interface of InGaP (75% In) with In0.3125Al0.6875As0.5625Sb0.4375, pseudomorphic on GaAs(110) | ML-HSE06 + SOC (remark: this method failed a lab check) | valence-band offset (In0.75Ga0.25P minus In0.3125Al0.6875As0.5625Sb0.4375) -0.82 eV
Cu3Au(111) on top of CaTiO3(001) | ML-r²SCAN+rVV10 with HSE06 band edges | n-type Schottky barrier height 0.36 eV